Machine-learning estimates, not calculations

3C-Ag (110)/ζ-Fe2N-type V₂C (010) junction by estimated r2SCAN+rVV10 → work of separation W_sep 2.52 J/m2
Pnma SrCaGe(100) on Fm-3m CdO(100) by estimated r2SCAN+rVV10 → work of separation W_sep 1.14 J/m2
hexagonal TaS₂ (0001)/hexagonal MgTe (101̄0) junction by estimated r2SCAN+rVV10 (remark: this method failed a lab check: work of separation) → work of separation W_sep 0.44 J/m2
face-centered cubic Pd (110)/cubic Ti₂C (110) junction by estimated r2SCAN+rVV10 → work of separation W_sep 5.65 J/m2
Fm-3m ScSb(100) on P213 CoSi(100) by estimated r2SCAN+rVV10 → work of separation W_sep 1.66 J/m2
Ama2 Sr2GeSe4(010) on Pm-3m CsAu(110) by estimated r2SCAN+rVV10 → work of separation W_sep 0.6 J/m2
tetragonal TaAs (001)/tetragonal HfH₂ (112) junction by estimated r2SCAN+rVV10 → work of separation W_sep 3.03 J/m2
Pm-3m SrHg(110) on Fddd RuAl2(111) by estimated r2SCAN+rVV10 (remark: this method failed a lab check: work of separation) → work of separation W_sep 1.71 J/m2
orthorhombic PdSi (011)/orthorhombic CaAg (001) junction by estimated r2SCAN+rVV10 → work of separation W_sep 2.32 J/m2
tetragonal ScVO₄ (101)/tetragonal AlInP₂ (001) [zincblende (100)] junction by estimated r2SCAN+rVV10 → work of separation W_sep 0.89 J/m2
cubic Bi₂Sn₂O₇ (110)/cubic PbS (110) junction by estimated r2SCAN+rVV10 → work of separation W_sep 0.46 J/m2
P6/mmm ThNi2(0001) on P63mc CdS(0001)A by estimated r2SCAN+rVV10 (remark: this method failed a lab check: work of separation) → work of separation W_sep 2.12 J/m2
Ni (001) on a TaSi₂ (0001) substrate by estimated r2SCAN+rVV10 (remark: this method has passed no lab check, and failed one on pairs that react) → work of separation W_sep 5.15 J/m2
orthorhombic SiSe₂ (100)/tetragonal Ga₂AsP (100) [zincblende (110)] junction by estimated r2SCAN+rVV10 → work of separation W_sep 0.19 J/m2
Os (0001) on an YB-terminated YB₂ (112̄1) substrate by estimated r2SCAN+rVV10 (remark: this method has passed no lab check, and failed one on pairs that react) → work of separation W_sep 4.66 J/m2
cubic CoAl (110)/orthorhombic GdScO₃ (100) junction by estimated r2SCAN+rVV10 (remark: this method failed a lab check: work of separation) → work of separation W_sep 1.51 J/m2
P21/m TaSe3(10-1) on P-3m1 TiS2(0001) by estimated r2SCAN+rVV10 (remark: this method failed a lab check: work of separation) → work of separation W_sep 0.26 J/m2
hexagonal YCu₅ (0001)/trigonal BaMg₂Bi₂ (0001) junction by estimated r2SCAN+rVV10 (remark: this method failed a lab check: work of separation) → work of separation W_sep 2.02 J/m2
tetragonal PbTiO₃ (100)/orthorhombic FeP₂ (101) junction by estimated r2SCAN+rVV10 → work of separation W_sep 1.83 J/m2
Cd(0001) on YPO4(100) (zircon structure) by estimated r2SCAN+rVV10 (remark: this method failed a lab check: a work of adhesion's change between two substrates) → work of separation W_sep 0.44 J/m2
trigonal GeO₂ (011̄1)/orthorhombic inverse perovskite Sr₃SiO (010) junction by estimated r2SCAN+rVV10 → work of separation W_sep 3.01 J/m2
Ibam Ti6Ge5(011) on P63/mmc La(0001) by estimated r2SCAN+rVV10 → work of separation W_sep 2.5 J/m2
orthorhombic Sr₂Sn (100)/trigonal CaSb₂O₆ (101̄2) junction by estimated r2SCAN+rVV10 → work of separation W_sep 2.57 J/m2
body-centered cubic Nb (110)/full-Heusler Co₂MnGe (110) junction by estimated r2SCAN+rVV10 → work of separation W_sep 4.52 J/m2
MgCu2-type NdPt₂ (110)/orthorhombic CaTiO₃ (010) junction by estimated r2SCAN+rVV10 (remark: this method failed a lab check: work of separation) → work of separation W_sep 2.17 J/m2
tetragonal TiGa₃ (001)/C49 ZrSi₂ (001) junction by estimated r2SCAN+rVV10 → work of separation W_sep 2.88 J/m2
cubic CoSi₂ (111)/hexagonal Co (0001) junction by estimated r2SCAN+rVV10 → work of separation W_sep 3.96 J/m2
CrB-type NiB (010)/trigonal BaMg₂Sb₂ (101̄1) junction by estimated r2SCAN+rVV10 (remark: this method failed a lab check: work of separation) → work of separation W_sep 1.11 J/m2
tetragonal Sr₂TiO₄ (001)/scheelite-type CaWO₄ (001) junction by estimated r2SCAN+rVV10 → work of separation W_sep 0.77 J/m2
I4/mcm Ni2B(211) on P4/nmm PrOI(001) by estimated r2SCAN+rVV10 (remark: this method failed a lab check: work of separation) → work of separation W_sep 0.41 J/m2
β-Ta₂N (112̄1̄)/trigonal SrMg₂N₂ (101̄1) junction by estimated r2SCAN+rVV10 (remark: this method failed a lab check: work of separation) → work of separation W_sep 1.73 J/m2
Fe2P-type Pd₂Si (101̄0)/hexagonal Nb₂GaC (0001) junction by estimated r2SCAN+rVV10 → work of separation W_sep 4.36 J/m2